# Output of a DFT surrogate

[ML-r2SCAN] calcium scandium cadmium oxide Ca5Sc4CdO12 (space group #227): electron Fröhlich coupling constant = 2.24
[ML-r²SCAN+rVV10] ordered Na0.5Li0.5Al0.875Ga0.125Cl4 (space group #13): mh* along c = 11.5 mₑ
[ML-r2SCAN] nickel niobium nitride NiNb2N4 (space group #55), neutral nitrogen vacancy defect (VN): vacancy-induced Δμ_tot = 0.026 Bohr magnetons
[ML-r2SCAN] copper antimonide Cu3Sb2 (space group #72): ħω_p,min = 5.76 eV
[ML-r²SCAN with HSE06 band edges] ordered Sr1.5Ca0.5ZnMoO6 (space group #225), molybdenum vacancy defect (VMo), Δμ at the growth limit of lowest defect ΔHf (remark: further charges may be stable): formation energy in the -1 charge state with the Fermi level at the valence band maximum = 9.06 eV
[ML-r2SCAN] ZrCu4Ga intermetallic (space group #216): sound velocity vT (shear mode) = 2.12 km/s
[ML-HSE06] cesium tin sulfide Cs2SnS3 (space group #12): optical birefringence = 0.124
[ML-r2SCAN] In4SnS7 (space group Pc): integrated intensity of the strongest infrared absorption band = 477 km/mol